Neural-network predictions for real and hypothetical materials

CdSTe (Te fraction 0.375)/Cd0.25Mg0.75Se0.625Te0.375 grown on ZnTe(001) was studied in ML-HSE06 with spin–orbit coupling (remark: this method failed a lab check), where its hole barrier from CdS0.625Te0.375 into Cd0.25Mg0.75Se0.625Te0.375 equals 0.3 eV.